cubic RbH (100)/cubic NaBr (100); ML-r2SCAN+rVV10 (remark: this method failed a lab check); interfacial work of separation: 0.30 J m-2
Ba4Nb2WO12 (R3m), (10-17) surface, from the bulk band edges; ML-r²SCAN; VBM depth below vacuum: 5.68 eV
P6/mmm ThIr5(10-10) on R-3m Bi2Se3(0001); ML-r2SCAN+rVV10 (remark: this method failed a lab check); interfacial work of separation: 1.99 J m-2
SrPt₂Cd₅ (#71), (1 0 3) slab; ML-r²SCAN; surface formation energy: 0.74 J m-2
amorphous Si67Ta25La8 oxide; an ML model of a learned potential; mass density (ρ): 3.75 g cm⁻³
Cs₂NaTaTe₄ (#121); ML-r2SCAN+rVV10; electron effective mass: 0.86 m0
Ti2Pd3 on H-terminated diamond(110); ML-r²SCAN; interface energy E_int: 0.66 J m-2
amorphous Hf47In36Al17 oxynitride with 39% N; ML-r2SCAN+rVV10 (remark: a learned potential made the glass); Young's modulus: 135 GPa
YNiZn₃ (#107); ML-r²SCAN; room-temperature resistivity: 18.9 micro-ohm cm
ordered Mg₀.₅Hg₀.₅S (#115), mercury self-interstitial (Hgᵢ); ML-r2SCAN+rVV10 with HSE06 band edges (remark: further charges may be stable); (+/0) donor level above the valence band: 1.94 eV
Na₂Sb₄S₇ (#166); ML-r²SCAN; estimated band-gap energy: 0.86 eV
La₂HfO₅ (#15), 300 K; ML-r²SCAN; phonon thermal conductivity of the isotopically pure crystal: 2.65 W m-1 K-1